Machine-learning estimates, not calculations

- R-3m PdCoO2 (0001)/R-3 CaPtF6 (01-12) stack: estimated r2SCAN+rVV10 (remark: this method failed a lab check: work of separation) work of separation (WoS) 1.42 J/m²
- Fm-3m Cs2SnCl6 (100)/P4/nmm WO3 (001) stack: estimated r2SCAN+rVV10 work of separation (WoS) 0.16 J/m²